an ML model of a dielectric-dependent hybrid + spin-orbit coupling gives a LaAlxGa1−xO3 (x = 0.5)/KxNa1−xTaO3 (x = 0.5) heterostructure on a (001) BiScO3 substrate (remark: this method failed a lab check) a ΔE_c (K0.5Na0.5TaO3 relative to LaAl0.5Ga0.5O3) of -1.65 eV.